However they are worded, all statements below give machine-learned estimates of the named method's results, not calculations or measurements. Some random noise has been added.

The short answer is that the ML-HSE06 defect-pair binding energy (all species neutral, positive for attraction) for the nearest-neighbour configuration of S at an interstitial site and one Bi atom in place of a host C atom in SiC (F-43m) is 2.1 eV.
Turning to interstitial Cu with Sb substituting for La as its nearest neighbour in rhombohedral LaAlO3, the ML-HSE06 association energy (energy released on pairing, with all species neutral) amounts to about 2.7 eV.
Modelling the nearest-neighbour configuration of a single Cr interstitial and a single Sb atom replacing O in crystalline InGaZnO4, with Ga and Zn ordered in rows with ML-HSE06, one finds that the neutral-pair binding energy (positive when the pair is more stable than its separate neutral parts) is 1.95 eV.
Note on Sc2O3 (Ia-3) containing one Mo atom in an interstitial position and S occupying one O site as nearest neighbours: binding energy (neutral pair relative to its separate neutral parts, positive if bound) with ML-HSE06 is 0.5 eV.
The pair stabilization energy (energy saved by combining two neutral defects into a neutral complex) for the Sb_N substitutional defect paired with the As_N substitutional defect at nearest-neighbour distance in AlN (P63mc), according to ML-HSE06, is 0.9 eV.
The ML-HSE06 functional places the pair binding energy (energy of the isolated neutral defects minus that of the neutral pair) for the 1NN complex of one F atom in place of a host O atom with one Pt atom in an interstitial position in MgO at 1.61 eV.
Our ML-HSE06 estimate of the neutral complex binding energy for a complex of the Fe_Hf substitutional defect and the B interstitial at nearest-neighbour separation in HfZrO4 is about 6.2 eV.
Applied to the V_Cu defect and interstitial W in adjacent positions in the cuprite Cu2O lattice, ML-HSE06 gives the complex binding energy (sum of the two neutral formation energies minus that of the neutral pair) as 3.0 eV.
Question: For a pair of adjacent defects in GeO2 (P42/mnm) comprising interstitial Ni and Cu at a site normally held by Ge, what is the neutral-state binding energy in ML-HSE06? Answer: about 3.6 eV.
